Estimates from a network trained on simulations for real and hypothetical materials (not calculations).

compound	space group	functional	α_direct at λ = 589 nm [per μm]
SmPoF	P4/nmm, #129	ML-r2SCAN shifted to the HSE06 gap	8.1